Surrogate-model predictions

Crystal	Case	Functional	Defect-pair binding energy for Ag_Hf(-1) + Mg_Hf(-1) → Ag_Hf–Mg_Hf(-2) [eV]
monoclinic HfO2	complex of silver at a hafnium site and a Mg_Hf substitution	surrogate HSE06	1.02